# Approximate values from a learned model for known or invented materials (not simulated directly)

[ML-DFT (r2SCAN)] DyMgSc3Ga3P3 (R3m): shear modulus μ = 53 GPa